Estimates for ideal, clean interfaces

[ML-r²SCAN+rVV10] Zn(0001)/ZnWO4(010) interface (remark: this method failed a lab check: a work of adhesion's change between two substrates): work of separation = 0.4 J m⁻²
[ML-r²SCAN+rVV10] CsCl-type NdHg(111)/monoclinic Y2MoO6(110) junction (remark: this method failed a lab check: work of separation): work of separation = 1.9 J m⁻²
[ML-r²SCAN+rVV10] rhombohedral MoB2(10-11)/cubic NiAl(111) junction: work of separation = 4.4 J m⁻²
[ML-r²SCAN+rVV10] monoclinic SrAl4O7(100)/orthorhombic MgB4(001) junction: work of separation = 1.2 J m⁻²